In place of calculations or measurements, all entries below give a machine-learned model's estimate of what the named method would yield. Some random noise has been added.

For RuAl(110) on IrO2(110) (rutile structure) with a sheet density of 6.7e14 Cl atoms per cm² between them (remark: this method has passed no lab check, and failed one on pairs that react), the separation energy per unit area (after relaxation, impurity kept on the side that minimizes the energy) at the surrogate r2SCAN+rVV10 level of theory is 0.4 J/m².
The surrogate r2SCAN+rVV10 result for the relaxed separation energy per unit area of Al(111) on C49-type HfSi2(101) with 10.7 Mn atoms per square nanometre between them (remark: this method has passed no lab check, and failed one on pairs that react) is about 4.64 J/m2.
For Ni(001) on TaN(001) (rock salt structure) with 0.62 ML of P between them (remark: not checked against measurements), we find the surrogate r2SCAN work of separation to be about 1.9 J/m².
Next is a film of W(110) on ZrC(001) (rock salt structure) with Zr at a coverage of 1.00 ML at the interface (remark: not checked against measurements), where surrogate r2SCAN puts the relaxed work of separation (impurity left on the energetically preferred surface) at 2.34 J/m2.
